Calculated results with some random noise added

compound & space group & system & method & E_bind (H_i (q = +1) + O_i (q = 0) ⇌ (H_i–O_i) (q = +1), positive = bound) [eV] \\
\hline
monoclinic HfO2 & P21/c & interstitial H next to interstitial O & approximate HSE06 & 0.73 \\